Surrogate-model predictions

ML-estimated HSE06 gives the F_i-K_i complex in silicon a binding energy associated with F_i(-1) + K_i(+1) → F_i–K_i(0) of 0.86 eV.